Rough figures, taken from calculations and perturbed at random

1. m-HfO2, single Mg atom replacing Hf immediately neighbouring the W-on-Hf substitution: approximate HSE06 fixed-charge binding energy for Mg_Hf(-2) + W_Hf(+2) → Mg_Hf–W_Hf(0) 1.23 eV